Neural-network predictions:

Calculations on orthorhombic ordered SnSe0.5S0.5 (Pmc21) with ML-r²SCAN and r²SCAN+rVV10 yield a highest polar LO phonon frequency of 276 cm⁻¹.
Calculations on Al28Hg7P28W3S14 (R3m) with ML-r²SCAN+rVV10 and r²SCAN yield a highest polar LO phonon frequency of 535 cm⁻¹.
With ML-r2SCAN, we obtain for tetragonal calcium lithium scandium fluoride CaLiScF6 (P-4m2) a highest polar LO phonon frequency of 605 cm⁻¹.
Calculations on Rb2SnAs2 (Ibam) with ML-r²SCAN and r²SCAN+rVV10 yield a highest polar LO phonon frequency of 231 cm⁻¹.
Calculations on double perovskite Ca2CoTaO6 with ML-r2SCAN yield a highest polar LO phonon frequency of 787 cm⁻¹.
With ML-r²SCAN and r²SCAN+rVV10, we obtain for orthorhombic CH4N3K (Pnma) a highest polar LO phonon frequency of 3600 cm⁻¹.
Calculations on MgInSbTe (R3m) with ML-r²SCAN+rVV10 and r²SCAN yield a highest polar LO phonon frequency of 277 cm⁻¹.
Calculations on orthorhombic magnesium manganese oxide MgMn3O7 (Pnma) with ML-r²SCAN+U and HSE06 yield a highest polar LO phonon frequency of 795 cm⁻¹.
With ML-r²SCAN+rVV10 and r²SCAN, we obtain for Bi2Te2Se (R-3m) a highest polar LO phonon frequency of 159 cm⁻¹.
Calculations on Sr3Lu4O9 (R32) with ML-r2SCAN yield a highest polar LO phonon frequency of 655 cm⁻¹.
Calculations on orthorhombic Mg16Bi16Te5Se35 (Pmn21) with ML-r²SCAN+rVV10 and r²SCAN yield a highest polar LO phonon frequency of 307 cm⁻¹.
With ML-r2SCAN, we obtain for SrHfSn2O7 (C2) a highest polar LO phonon frequency of 810 cm⁻¹.